At the ML-r2SCAN+rVV10 level, cubic tin(110) with a cubic Co2MnSi(110) overlayer shows an interface dipole of 0.46 eV.
According to ML-r2SCAN meta-GGA, ScNi2Pt in P4/mmm has a resistivity times mean free path along best axis of 12.5 ×10⁻¹⁶ Ω m².
At the ML-r2SCAN meta-GGA level, tetragonal TaCoSn2 in P4/mmm, no. 123 shows an interband ε2 (1 eV) of 34.8.
At the ML-r2SCAN meta-GGA level, orthorhombic La3Co6Zn5 in Immm, no. 71 shows a lead of parallel spins over the best other order of -3 meV per magnetic atom.
According to ML-r2SCAN meta-GGA, monoclinic SrPtAuSb2 in P21/m, no. 11 has an absorption of a small sphere in water (400 to 700 nm) of 18.1 μm²/μm³.
According to ML-r2SCAN meta-GGA, trigonal La6Si4Ni2Ir9Au in P-31m, no. 162 has a lowest plasmon of 13.9 eV.
At the ML-r2SCAN meta-GGA level, the point defect Va_{O}^0 in hexagonal InNb3O6 in P6322, no. 182 (O-rich regime) shows a unrelaxed formation energy of 5.2 eV.
At the ML-r2SCAN meta-GGA level, orthorhombic LiLa2AgW4O16 in Aea2, no. 41 (at 300 kelvin) shows an isochoric heat capacity of 2.37 MJ/(m³ K).
According to ML-PBEsol+U, monoclinic InGa2Ag9I24 in P21, no. 4 has a largest thickness coupling k2 of 0.68 %.
At the ML-r2SCAN meta-GGA level, triclinic NaFe4Ni3Te3 in P1, no. 1 shows a density of 6.76 g/cm³.
According to ML-r2SCAN+U+rVV10, monoclinic CoSnF7 in P21/c, no. 14 has a largest spin moment within a sphere of 3.14 μB.
According to ML-r2SCAN meta-GGA, triclinic Y3ScNb3InCoS13 in P-1, no. 2 has a distance to the next valence band of its spin of 0.110 eV.